crystal & space group & case & theory & vacuum work function [eV] \\
\hline
monoclinic Pd$_4$Pt$_2$Zn(100) slab & C2/m & - & ML-r2SCAN & 4.95 \\
CuAg3O4 & P-1 & (11-1) surface & ML-r2SCAN & 5.74 \\